Estimates, from a fitted model

Columns: ML-estimated thermal conductivity [W/(m K)]; ML-estimated Debye temperature [kelvin]; ML-estimated bulk modulus B [gigapascals]; ML-estimated formation enthalpy [eV/atom]
TlSeI3: 0.346 101 14.5 -0.25
ScCsS$_2$: 1.78 288 49.8 -2.01
Ru$_{0.9}$Nb$_{0.1}$S$_{1.96}$: 11.5 497 172 -0.70
CeTlSe$_2$: 1.03 173 39.1 -1.56
SnIn$_3$CdAlAs$_6$: 3.07 244 60 -0.30
Mg$_2$Ge$_{0.66}$Si$_{0.34}$: 3.86 502 54 -0.33
GaAlSrO$_4$ (No. 182): 3.02 433 94 -3.03
Nb$_2$TiMgO$_8$: 2.09 552 164 -3.06